Learned estimates of DFT results for known or invented materials

According to ML-r2SCAN+rVV10, a V(110) coating on Zr-terminated ZrB2(0001) (aluminium diboride type) (remark: this method failed a lab check) has a work of separation of 4.47 J/m².
According to ML-r2SCAN+rVV10, the Ga3Li2Mg (11-20) surface [P63/mmc, no. 194] has a work function of 3.97 eV.
At the ML-DFT-r2SCAN level, the As4Ir6Sc (20-21) surface [P-6m2, no. 187] shows an adsorption energy of F by r2SCAN of -1.33 eV.
At the ML-r2SCAN+rVV10 with HSE06 band edges level, a lead antisite on the calcium site in CaCdO4Pb2 [P2/m, no. 10] (in the growth limit that most favours this defect) (remark: further charges may be stable) shows a formation energy with Fermi level in mid gap of 0.03 eV.
At the ML-DFT-r2SCAN level, AsC2Mn4S [P-6m2, no. 187] shows a shear modulus of 72 GPa.
At the ML-DD-RSH-CAM level, a sulfur antisite on the cadmium site in ordered Cd0.25Zn0.75S [P-43m, no. 215] (remark: further charges may be stable) shows a transition level above valence band (+1/0) of 1.24 eV.
According to ML-r2SCAN with HSE06 band edges, AlGaN2(000-1) covered by ScPd (remark: this method failed a lab check) has an electron barrier of 1.52 eV.
At the ML-r2SCAN+rVV10 level, the IrO2(110)/ML MoTe2 junction shows a unrelaxed work of separation of 0.55 J/m².